orthorhombic Sc2Se3 (Fddd), antimony-for-selenium substitution (Sb_Se), defect formation energy minimized over growth conditions by ML-r2SCAN with HSE06 band edges (remark: further charges may be stable) => defect formation energy with E_F halfway between the VBM and CBM 1.38 eV
tetragonal LuVO4 (I41/a), hydrogen interstitial (H_i), defect formation energy minimized over growth conditions by ML-r2SCAN with HSE06 band edges (remark: further charges may be stable) => defect formation energy with E_F halfway between the VBM and CBM 0.37 eV
orthorhombic YGa3O6 (Ibam), interstitial yttrium (Y_i), defect formation energy minimized over growth conditions by ML-r2SCAN with HSE06 band edges (remark: further charges may be stable) => defect formation energy with E_F halfway between the VBM and CBM 2.24 eV
monoclinic Sr9Ca17SnO27 (P21/c), silicon-for-calcium substitution (Si_Ca), defect formation energy minimized over growth conditions by ML-r2SCAN with HSE06 band edges (remark: further charges may be stable) => defect formation energy with E_F halfway between the VBM and CBM 3.47 eV
rhombohedral Sr3MoO6 (R-3), scandium-for-strontium substitution (Sc_Sr) by an ML model of the study of a defect (r2SCAN, against HSE06's band edges, with one trapped carrier's self-interaction removed) (remark: further charges may be stable) => formation energy of the defect with the Fermi level at mid-gap, under growth conditions that favour it -0.45 eV
tetragonal Hg2GeS4 (I-42m), antimony-for-germanium substitution (Sb_Ge), defect formation energy minimized over growth conditions by ML-r2SCAN with HSE06 band edges (remark: further charges may be stable) => defect formation energy with E_F halfway between the VBM and CBM 0.35 eV
monoclinic Na2Pb2US6 (C2/m), interstitial lead (Pb_i) by an ML model of the study of a defect (r2SCAN, against HSE06's band edges) (remark: further charges may be stable) => formation energy of the defect with the Fermi level at mid-gap, under growth conditions that favour it 1.15 eV
trigonal PbSn3O8 (P3221), boron-for-oxygen substitution (B_O), defect formation energy minimized over growth conditions by ML-r2SCAN with HSE06 band edges (remark: further charges may be stable) => defect formation energy with E_F halfway between the VBM and CBM 3.68 eV
tetragonal Ti3Ni4Bi4 (I-42m), aluminum-for-titanium substitution (Al_Ti), defect formation energy minimized over growth conditions by ML-r2SCAN+rVV10 with HSE06 band edges (remark: further charges may be stable) => defect formation energy with E_F halfway between the VBM and CBM 0.80 eV
tetragonal HgBe2Te3 (I-4m2), carbon interstitial (C_i) by an ML model of the study of a defect (r2SCAN+rVV10, against HSE06's band edges) (remark: further charges may be stable) => formation energy of the defect with the Fermi level at mid-gap, under growth conditions that favour it 4.10 eV
monoclinic Sr2Bi2O5 (P21/c), strontium vacancy (V_Sr), defect formation energy minimized over growth conditions by ML-r2SCAN with HSE06 band edges (remark: further charges may be stable) => defect formation energy with E_F halfway between the VBM and CBM 1.30 eV
orthorhombic CuBe2BS4 (Pmn21), calcium-for-copper substitution (Ca_Cu) by an ML model of the study of a defect (r2SCAN, against HSE06's band edges) (remark: further charges may be stable) => formation energy of the defect with the Fermi level at mid-gap, under growth conditions that favour it 3.58 eV